Surrogate-model predictions

estimated r2SCAN+rVV10 gives Co2B(110)/Ti3AlC(100) a work of separation W_sep of 4.4 J m-2.

estimated r2SCAN+rVV10 gives Cu3Al(100)/KNdTe2(0001) (remark: this method failed a lab check: work of separation) a work of separation W_sep of 0.4 J m-2.

estimated r2SCAN+rVV10 predicts that hexagonal CdSe(0001)B/MoSe2(0001) has a work of separation W_sep of 0.3 J m-2.

estimated r2SCAN+rVV10 gives SrAl4O7(110)/MoO3(100) a work of separation W_sep of 0.7 J m-2.

estimated r2SCAN+rVV10 predicts that Zr3O(0001)/TiAlN2(001) [rock salt (100)] has a work of separation W_sep of 3.4 J m-2.

estimated r2SCAN+rVV10 gives TiAl3(001)/CoAsS(100) (remark: this method failed a lab check: work of separation) a work of separation W_sep of 2.7 J m-2.

estimated r2SCAN+rVV10 gives Pa-3 MgTe2(100) on R-3m BaNiF6(10-10) a work of separation W_sep of 1 J m-2.

estimated r2SCAN+rVV10 gives LiBr(100)/RbHoS2(11-20) a work of separation W_sep of 0.4 J m-2.